Surrogate-model predictions for real and hypothetical materials (not calculations):

amorphous Hf₁₆.₈Lu₁₁La₈.₈O₆₃.₄ by ML-r2SCAN+rVV10 (remark: a learned potential made the glass) -> Young's modulus of elasticity 117 GPa
amorphous B39Ge38Si23 oxynitride with 33% N by ML-r2SCAN+rVV10 (remark: a learned potential made the glass) -> Young's modulus of elasticity 74 GPa